Estimates for ideal, clean interfaces

Q: What does surrogate r2SCAN+rVV10 give for the diniobium carbide (201) (Pnma)/potassium triselenide (110) (Cmc2₁) interface (remark: this method failed a lab check: work of separation)?
A: The work of separation is 2.83 J/m².

Task: estimate the surrogate r2SCAN+rVV10 result for the Zr₅Te₄ (110) (I4/m)/SrMg₂Bi₂ (10-11) (P-3m1) interface (remark: this method failed a lab check: work of separation).
Answer: work of separation 0.65 J/m²

Task: estimate the surrogate r2SCAN+rVV10 result for the iron (110) (Im-3m)/PdCoO₂ (01-12) (R-3m) interface.
Answer: work of separation 3.36 J/m²

Q: What does surrogate r2SCAN+rVV10 give for P21/c Pd7Se2(10-1) on Pm-3m YZn(100)?
A: The work of separation is 3.99 J/m².